At the ML-r2SCAN level, MgIn8Sn2 (space group Cmmm) shows a reflectance at 650 nm of 88 %.
At the ML-r2SCAN level, Ga₃Ir₂ (space group #127) shows a reflectance at 650 nm of 49 %.
At the ML-r2SCAN level, Ti₅DyC₅ (space group #12) shows a reflectance at 650 nm of 46 %.
At the ML-r2SCAN level, Sc₂ZrAg₃ (space group #71) shows a reflectance at 650 nm of 54 %.